Estimated by a model fitted to DFT

When yttrium substituting for hafnium next to a V_Hf vacancy in ferroelectric orthorhombic HfO2 is calculated with ML-HSE06, the binding energy (positive if they attract) (Y_Hf(0) + v_Hf(0) → Y_Hf–v_Hf(0)) is 0.88 eV.